1. neodymium bismuth selenide NdBi3Se6 [P21/m, No. 11], bismuth-on-selenium antisite defect: ML-DD-RSH-CAM (remark: further charges may be stable; 4f levels left out) donor ionization energy (+1/0) 1.26 eV